Sc5Bi in Cmmm / ML-r2SCAN+rVV10 / shear modulus: 34.8 GPa